Surrogate-model predictions for known or invented materials (not first-principles results).

[ML-r²SCAN+rVV10] a-(Ta2O5)0.342(HfO2)0.349(SiO2)0.309 (remark: a learned potential made the glass): mean nearest-neighbour bond distance = 1.935 Å
[ML-r²SCAN+rVV10] a-Ce27Ge29Se16S28 (at.%) (remark: a learned potential made the glass): mean coordination = 5.4
[ML-r2SCAN] Ra3BaGe3O10 in C2/c, #15, (100) surface plane: E − E_VBM of occupied surface states = 0.321 eV
[ML-r2SCAN] Au3Ga3Mg2 in Pmmm, #47: reflectance at 550 nm = 81.2 %
[ML-r2SCAN] VFe2Ba3O9 in P63/mmc, #194: predicted E_gap with SO coupling = 0.03 eV
[ML-r²SCAN shifted to the HSE06 gap] Sr3Sn3P4O16 in P-1, #2: refractive index at a wavelength of 589 nm = 1.83
[ML-r2SCAN] CuMgYAsO6 in P21, #4: K/G = 2.07
[ML-r2SCAN] GaDy6As2Te3 in C2/m, #12: absorption cross section per unit volume of a small sphere in water from 400 to 700 nm = 12.7 μm²/μm³
[ML-r2SCAN] YBaNi2 in P-6m2: K/G = 2.69
[ML-r²SCAN with spin–orbit coupling] ZnSr3Si2O8 in C2/c, #15: energy separation of the spin-split conduction bands = 0.0 meV
[ML-r²SCAN+rVV10] TaAs (001) (I41md)/FeGa3 (101) (P42/mnm) interface, lattice match 2: interface dipole potential step ΔV = 0.09 eV
[ML-PBEsol] titanium(III) oxyfluoride in P4/mmm, #123: net magnetization = 0.000 Bohr magnetons per atom